# Estimates from a network trained on simulations for materials that may not exist

[ML-r2SCAN with HSE06 band edges] CoSi2 on a β-Ga2O3 (010) substrate (remark: this method failed a lab check): n-SBH = 0.4 eV
[ML-r2SCAN with HSE06 band edges] NiP on a diamond (111) substrate (remark: this method failed a lab check): n-SBH = 4.3 eV
[ML-r2SCAN with HSE06 band edges] ZrZn on a SiGe (110) substrate (remark: this method failed a lab check): n-SBH = 0.5 eV
[ML-r2SCAN with HSE06 band edges] Au2Pb on diamond(001) (remark: this method failed a lab check): n-SBH = 4.3 eV
[ML-r2SCAN with HSE06 band edges] Pd2As on an AlGaN2 (000-1) substrate (remark: this method failed a lab check): n-SBH = 3.0 eV
[ML-r2SCAN with HSE06 band edges] Ta3Au on an AlGaN2 (10-10) substrate (remark: this method failed a lab check): n-SBH = 1.6 eV
[ML-r2SCAN with HSE06 band edges] Ca5Ag3 on a ZnO (000-1) substrate (remark: this method failed a lab check): n-SBH = -0.1 eV
[ML-r2SCAN with HSE06 band edges] WSi2 on Ge(001) (remark: this method failed a lab check): n-SBH = 0.6 eV
[ML-r2SCAN with HSE06 band edges] CrGe on a GaN (000-1) substrate (remark: this method failed a lab check): n-SBH = 0.5 eV
[ML-r2SCAN with HSE06 band edges] GdSi2 on a β-Ga2O3 (001) substrate (remark: this method failed a lab check; 4f levels left out): n-SBH = 0.0 eV
[ML-r2SCAN with HSE06 band edges] Ti5Sn3 on a 6H-SiC (0001) substrate (remark: this method failed a lab check): n-SBH = 0.7 eV
[ML-r2SCAN with HSE06 band edges] ZrNi2Ga on Ga2AsSb(001) (remark: this method failed a lab check): n-SBH = 0.0 eV
[ML-r2SCAN with HSE06 band edges] LuSi on GaN(0001) (remark: this method failed a lab check): n-SBH = 0.6 eV
[ML-r2SCAN with HSE06 band edges] La on β-Ga2O3(001) (remark: this method failed a lab check): n-SBH = -0.1 eV
[ML-r2SCAN with HSE06 band edges] Co2Si on Si(001), with segregated N (remark: this method failed a lab check): n-SBH = 0.7 eV
[ML-r2SCAN with HSE06 band edges] ScZn on a Ge (111) substrate (remark: this method failed a lab check): n-SBH = 0.3 eV